| crystal | space group | case | method | remark | result |
|---|---|---|---|---|---|
| Bi(HSO3)(SO3) | Cc, #9 | - | ML-r2SCAN and r2SCAN+rVV10 | - | ε_inf 3.46 |
| La3Si3Zn8 | C2/m, #12 | - | ML-r2SCAN | - | unscreened plasma frequency 2.91 eV |
| KNaNi2Si4O10F2 | C2/m, #12 | - | ML-PBEsol | - | bulk modulus B0 60 GPa |
| (100)-oriented Si24TeSe47 surface | P1, #1 | - | ML-r2SCAN+rVV10 | - | E_surf 0.15 J/m² |
| BaMn3Ge2F14 | R3, #146 | - | ML-r2SCAN+U and HSE06 | - | ε_inf 2.30 |
| junction between GaAs0.375Sb0.625 and In0.1875Al0.0625Ga0.75As on InP(001) | - | - | ML-HSE06+SOC | this method failed a lab check | valence band offset Ev(GaAs0.375Sb0.625) − Ev(In0.1875Al0.0625Ga0.75As) 0.43 eV |
| Al3ScHf2 | Cmcm, #63 | - | ML-r2SCAN | - | predicted energy band gap 0.00 eV |
| (100)-oriented C6F16Cu2Cl4N2 surface | P21/c, #14 | from the bulk band edges | ML-r2SCAN+rVV10 | - | ionization energy 7.46 eV |
| Sr4ZnFeCu2 | P-3m1, #164 | - | ML-r2SCAN | - | formation energy from the elements 0.02 eV per atom |
| CdScO(AsO4) | C2/c, #15 | C at the O position | ML-r2SCAN with HSE06 band edges | further charges may be stable | (+/0) defect level above the top of the valence band 3.05 eV |
| SiO2 | P41212 | interstitial Li | an ML model of the study of a defect (r2SCAN, against HSE06's band edges, with one trapped carrier's self-interaction removed) | further charges may be stable | defect formation energy E_f (EF at midgap, most favorable chemical potentials) -0.36 eV |
| ZrMnSc6 | C2/m | - | ML-r2SCAN | - | unscreened plasma frequency 1.83 eV |
| Nb–Se glass (8 at.% Nb and 92 at.% Se) | - | - | ML-r2SCAN | a learned potential made the glass | dielectric constant κ (static) 9.6 |
| 1L-ZrS2 supported on PtTe | - | - | ML-r2SCAN+rVV10 | - | work of adhesion W_adh for rigid separation 0.29 J/m² |
| Mg7Nb2O6N3 | P-3m1 | - | ML-r2SCAN | without LO-TO splitting | ω_max(Γ) 727 cm-1 |
| dirhodium phosphide/CdZnTe2(110) Schottky junction | - | - | ML-r2SCAN with HSE06 band edges | this method failed a lab check | ΦBn 0.66 eV |